# Predictions of a model fitted to DFT (not calculations)

* cubic Hf6Pd16Ga7 [Fm-3m]: ML-DFT-r2SCAN average imaginary part of the interband relative permittivity (800–2500 nm) 48
* ZnPb14Si [Amm2]: ML-DFT-r2SCAN average imaginary part of the interband relative permittivity (800–2500 nm) 70
* La2CuGa7 [P4mm]: ML-DFT-r2SCAN average imaginary part of the interband relative permittivity (800–2500 nm) 51
* La2Ni3RuSb4 [P-4m2]: ML-DFT-r2SCAN average imaginary part of the interband relative permittivity (800–2500 nm) 32
* monoclinic CrRhPt [C2/m]: ML-DFT-r2SCAN average imaginary part of the interband relative permittivity (800–2500 nm) 71
* orthorhombic Y2Al3As [Pmm2]: ML-DFT-r2SCAN average imaginary part of the interband relative permittivity (800–2500 nm) 27
* monoclinic Sn7Sc5 [C2/m]: ML-DFT-r2SCAN average imaginary part of the interband relative permittivity (800–2500 nm) 45
* hexagonal Ce3Mg3CoGe2 [P-62m]: ML-DFT-r2SCAN average imaginary part of the interband relative permittivity (800–2500 nm) 27